Estimates from a network trained on simulations (not simulated directly)

We ran ML-r2SCAN with HSE06's shift on amorphous Si81B19 oxynitride with 36% N (remark: a learned potential made the glass; this method failed a lab check) and found that its predicted optical band gap Eg from the Tauc plot is 5.34 eV.
We ran ML-r2SCAN with HSE06's shift on amorphous 48.1Ta₂O₅–34.1BaO–17.8HfO₂ (mol%) (remark: a learned potential made the glass; this method failed a lab check) and found that its predicted optical band gap Eg from the Tauc plot is 4.90 eV.
We ran ML-r2SCAN with HSE06's shift on amorphous 59SiO₂–28TeO₂–13TiO₂ (mol%) (remark: a learned potential made the glass; this method failed a lab check) and found that its predicted optical band gap Eg from the Tauc plot is 4.05 eV.
When amorphous 59.4SiO₂–36.5BaO–4.2B₂O₃ (mol%) is calculated with ML-r2SCAN with HSE06's shift (remark: a learned potential made the glass; this method failed a lab check), the predicted optical band gap Eg from the Tauc plot is 6.15 eV.